ErZn12 in contact with Si(001)
functional: ML-r²SCAN
specific interface energy γ_i: 0.99 J m-2

CoGa in contact with GaP(110)
functional: ML-r²SCAN
specific interface energy γ_i: 0.95 J m-2

LaScO3/NaTa0.5Sb0.5O3 on NdScO3(001)
functional: an ML model of a dielectric-dependent hybrid+SOC
remark: this method failed a lab check
VBM of LaScO3 relative to NaTa0.5Sb0.5O3: 0.35 eV

CaSiSe3 (space group P21/c)
functional: ML-r2SCAN+rVV10
bulk elastic modulus: 33.9 GPa

a-CaO-Al2O3-Y2O3 (molar ratio 87:9:4)
functional: ML-r²SCAN
remark: a learned potential made the glass
static dielectric constant: 13.3

a-HfO2–SbRe3 interface
functional: ML-r²SCAN
remark: a learned potential made the glass
rigid work of separation: 0.30 J m-2

a-Se44S33As19Sb4
functional: ML-HSE
remark: a learned potential made the glass
estimated E_g excluding tail states: 2.28 eV

GaN with an a-Hf0.7Al0.3O1.13N0.48 overlayer
functional: ML-r2SCAN with hybrid band edges
remark: a learned potential made the glass; this method failed a lab check
conduction band offset (Hf0.7Al0.3O1.13N0.48 relative to GaN): 1.31 eV

Ce2Hf7Zr7O32 (space group Cmme)
functional: ML-r²SCAN
high-frequency dielectric constant ε_∞ (r2SCAN): 5.01

Cd0.5625Zn0.4375Se/MgSe0.3125S0.6875 heterostructure, (001) orientation, at the in-plane lattice constant of GaAs
functional: ML-HSE06+SOC
remark: this method failed a lab check
CBM of MgS0.6875Se0.3125 relative to Zn0.4375Cd0.5625Se: 1.06 eV

In0.0625Ga0.9375As0.5625Sb0.4375/Al0.1875Ga0.8125As0.5625Sb0.4375 heterostructure, (001) orientation, at the in-plane lattice constant of InP
functional: ML-HSE06+SOC
remark: this method failed a lab check
VBM of In0.0625Ga0.9375As0.5625Sb0.4375 relative to Al0.1875Ga0.8125As0.5625Sb0.4375: 0.09 eV

NASICON-type RbSn2P3O12, Cl at the O position
functional: ML-r2SCAN with HSE06 band edges
remark: further charges may be stable
transition level ε(+/0) measured from the VBM: 4.57 eV

Ni(100) (Fm-3m)/MoTe2(0001) (P63/mmc)
functional: ML-r2SCAN+rVV10 with HSE06 band edges
remark: this method failed a lab check
Schottky barrier Φ_n: 0.47 eV

monoclinic In2SrO4 (space group #14), single Sr ↔ In site swap, charge: 0
functional: ML-r²SCAN
formation energy of a pair of neighbouring anti-site defects: 1.18 eV

HfSi in contact with CdTe(001)
functional: ML-r²SCAN
specific interface energy γ_i: 0.89 J m-2

Dy2Ga3As3S3 (space group Pmm2)
functional: ML-r2SCAN+rVV10
shear modulus of elasticity: 38.7 GPa